Estimates, from a fitted model

Yes — the room-temperature ML-estimated fundamental band gap of SmBr0.05Cl0.95O is 4.85 eV.
Keep in mind that the ML-estimated low-frequency dielectric constant of Ga0.85In0.15P is 11.8.
// Cs3 Dy1 H6: ML-estimated formation enthalpy is -0.43 eV per atom
In AlTlTe2, ML-estimated band gap is 1.27 eV.
The ML-estimated lowest direct gap shown by SrSm0.12In1.88O4 is 5.13 eV.
We study Ca2Cd4Ge3P8, whose ML-estimated bandgap is 1.3 electron-volts.
The room-temperature ML-estimated highest phonon frequency in SnCl4 is 400 cm-1.
Room-temperature ML-estimated fundamental band gap of Cl4 In1 K1: 4.8 electron volts
The ML-estimated linear expansion coefficient of Br5 Cs2 Er1 (room temperature) is 25.3 ×10⁻⁶ K⁻¹.
Ca3 Ni3 O17 Si1 Y6 (ML-estimated bandgap: 2.94 eV)
The standard ML-estimated band gap of NdTmS3 (Pnma) is 2.75 electron volts.
Among its properties, Ag2 Ba3 Ge2 Se8 has an ML-estimated band gap of 1.6 eV.